Machine-learning estimates.

We ran ML-r2SCAN+rVV10 with HSE06 band edges on Cmc21 Si2N2O(010) on F-43m AlP(110) and found that its VBM of the film relative to the substrate is -1.22 eV. We ran ML-DFT-r2SCAN on Y2VPt3Si4 (P-4m2) and found that its formation energy from the elements is -1.06 eV per atom.